Q: What does ML-r²SCAN give for Y3AlH in Pm-3m, No. 221?
A: The reflection dip wavelength λ_dip is 484 nm.

Task: estimate the ML-r²SCAN result for Tb2Ca3Pt2 in C2/m.
Answer: reflection dip wavelength λ_dip 425 nm

Q: What does ML-r²SCAN give for Y2Mn3PtSb4 in P-4m2, No. 115?
A: The reflection dip wavelength λ_dip is 532 nm.

Task: estimate the ML-r²SCAN result for Mn2CoCu2PtAl2 in P-4m2, No. 115.
Answer: reflection dip wavelength λ_dip 453 nm

Q: What does ML-r²SCAN give for SrNi4 in I4/mmm, No. 139?
A: The reflection dip wavelength λ_dip is 502 nm.

Task: estimate the ML-r²SCAN result for BaSr2Ti4 in Immm, No. 71.
Answer: reflection dip wavelength λ_dip 520 nm

Q: What does ML-r²SCAN give for La4Ga2C in I4/mmm?
A: The reflection dip wavelength λ_dip is 573 nm.

Task: estimate the ML-r²SCAN result for Ru2IrGa4 in Cmmm, No. 65.
Answer: reflection dip wavelength λ_dip 512 nm

Task: estimate the ML-r²SCAN result for Y4Ru3Pd in P-1, No. 2.
Answer: reflection dip wavelength λ_dip 436 nm

Task: estimate the ML-r²SCAN result for Mg4NiAu2 in R-3m, No. 166.
Answer: reflection dip wavelength λ_dip 548 nm

Q: What does ML-r²SCAN give for CaHf2ZnGa2Au in P4/mmm?
A: The reflection dip wavelength λ_dip is 503 nm.

Q: What does ML-r²SCAN give for LaHf2Al in P4/mmm, No. 123?
A: The reflection dip wavelength λ_dip is 499 nm.